Estimated by a model fitted to DFT

At the ML-predicted HSE06 level, the Re–vacancy pair moving on the C sublattice in diamond-cubic carbon (q = 0) shows a migration barrier of 8.4 eV.
At the ML-HSE06 level, Ti diffusing interstitially in 4H-silicon carbide (q = +4) shows a migration barrier of 2.29 eV.
According to ML-estimated r2SCAN, the Y–vacancy pair moving on the Ti sublattice in rutile titanium dioxide (q = -5) has a migration barrier of 2.02 eV.
At the estimated HSE06 level, Be diffusing interstitially in zinc-blende cadmium telluride (q = +2) shows a migration barrier of 0.71 eV.
According to ML-estimated r2SCAN, Ge migration by the interstitial mechanism in YF3 (space group Pnma) (orthorhombic, charge 0) has a migration barrier of 0.72 eV.
According to ML-r2SCAN, the Cd–vacancy pair moving on the Hf sublattice in monoclinic hafnium oxide (q = -6) has a migration barrier of 2.32 eV.
At the ML-r2SCAN level, La migration by the vacancy mechanism in TiSi2 (space group Fddd) (C54, on Si's site, paired with a vacancy of Si) shows a migration barrier of 1.94 eV.
According to ML-estimated HSE06, As diffusing interstitially in garnet YAG (q = +3) has a migration barrier of 1.3 eV.
At the ML-estimated r2SCAN level, N diffusing interstitially in rutile tin dioxide (q = -1) shows a migration barrier of 1.59 eV.
According to ML-predicted r2SCAN, Mo migration by the interstitial mechanism in BAs (space group F-43m) (zinc-blende, charge 0) has a migration barrier of 2.68 eV.
According to surrogate r2SCAN, S diffusing interstitially in zinc-blende ZnSe (q = 0) has a migration barrier of 0.66 eV.
According to ML-predicted r2SCAN, Ti migration by the interstitial mechanism in ZrO2 (space group P21/c) (monoclinic, charge +3) has a migration barrier of 2.4 eV.